Surrogate-model predictions

Ge-I, Sn$_{Ge}$–Ge$_{i}$ complex by estimated DFT-HSE06 -> complex binding energy (isolated defects minus complex) for neutral defects 0.07 eV
tetragonal SnO, Cu$_{Sn}$–Si$_{O}$ complex by ML-DFT-HSE06 -> complex binding energy (isolated defects minus complex) for (Cu$_{Sn}$-Si$_{O}$)[5+] formed from Cu$_{Sn}$[+] + Si$_{O}$[4+] 2.2 eV